Surrogate-model predictions

* trigonal Ta2C(01-11)/cubic Fe4N(111) junction: ML-predicted r2SCAN+rVV10 work per unit area to separate the interface into two free surfaces 4.5 J/m^2